Machine-learning estimates for real and hypothetical materials (not simulated directly)

Calculations on Nb₆GaSn (Pm3̄) with ML-r²SCAN yield an incompressibility K of 171 GPa.
With ML-r²SCAN, we obtain for Cr₂Cu₉Ni₇GePt₅ (P4/mmm) a volume scaling exponent of the magnetic moment of 1.15.
Calculations on La₇Ga (P4/mmm) with ML-r²SCAN yield a C13 of 19 GPa.
Calculations on Pa7Nb8Cu (R-3) with ML-r²SCAN yield an electronic density of states at the Fermi level N(E_F) of 1.32 per eV per atom.
Calculations on FeAg₂ (Cmcm) with ML-r²SCAN yield a reflectivity for light of wavelength 450 nm of 56.3 %.
With ML-HSE06 with spin–orbit coupling, we obtain for In0.875Ga0.125P/In0.3125Al0.6875P on InP(110) a predicted energy gap of In₀.₃₁₂₅Al₀.₆₈₇₅P of 1.69 eV.
Calculations on Ca₃HfTi₂V₄O₁₇ (P4₂/nnm) with ML-r²SCAN+U yield a first-order pressure coefficient of the electronic gap of -9 meV/GPa.
With ML-r²SCAN, we obtain for SrNi₄P₂ (R3̄m) an interband ε_2 at 1.5 eV of 16.8.
Calculations on CsRb(NH2)2 (Pm) with ML-r²SCAN+rVV10 yield a predicted lowest direct bandgap of 2.50 eV.
With ML-r²SCAN, we obtain for the (201) surface of Y4Se3Cl (Cmmm) an average surface stress (f_xx + f_yy)/2 (positive in tension) of 1.81 N/m.
Calculations on SrSn₄Te₆ (P1) with ML-r²SCAN shifted to the HSE06 gap with spin–orbit coupling yield a predicted absorption edge offset above E_g of 0.184 eV.
Calculations on WSeO₆ (Fm3̄m) with ML-r²SCAN shifted to the HSE06 gap yield a refractive index in the long-wavelength limit of 2.30.
With ML-r²SCAN, we obtain for BiPdF₇ (P2₁/c) a DOS effective mass m_d* of the conduction band of 3.6 mₑ.
Calculations on cobalt distannide on top of cadmium selenide (0001) with ML-r²SCAN with HSE06 band edges (remark: this method failed a lab check) yield a p-type Schottky barrier of 1.52 eV.
Calculations on P3121 Te(10-10) on R-3m NaYS2(0001) with ML-r²SCAN+rVV10 with HSE06 band edges yield a band offset CBM(Te) − CBM(NaYS₂) of -2.30 eV.
With ML-r²SCAN shifted to the HSE06 gap, we obtain for Li₂BeGeSe₄ (I4̄) a direct absorption edge (α = 1 μm⁻¹) of 3.24 eV.
With ML-r²SCAN, we obtain for Li₂Er₂B₂TeO₁₀ (P2₁/c) a C11 of 203 GPa.
Calculations on Li2ThTe3 (C2/m) with ML-r²SCANh, of the electrons alone, at long wavelengths yield a refractive index of 2.66.
With ML-r²SCAN, we obtain for LaYHf₂Zn₈ (Pmmn) a density ρ of 8.25 g/cm³.
With ML-r²SCAN+rVV10, we obtain for Na₄Ca₂₁Ge₄Sb₇Pd₃₁ (R3̄m) an E-modulus of 70 GPa.
With ML-DD-r²SCANH with spin-orbit coupling, we obtain for Ba₄Al₂Te₂S₅ (P4/mbm) a lowest direct band-to-band transition energy minus band gap in DD-r2SCANH of 0.026 eV.
With ML-r²SCAN+rVV10, we obtain for AuGaAl₄ (C2/m) an interband ε_2 at 0.5 eV of 141.
Calculations on NaZnAlS₃ (Pmn2₁) with ML-r²SCAN yield a maximum piezoelectric strain constant in shear of 10.4 pC/N.
Calculations on RuS₂Cl₁₂ (C2/m) with ML-r²SCAN+rVV10 yield a VB1–VB2 splitting in the spin channel of the VBM of 0.092 eV.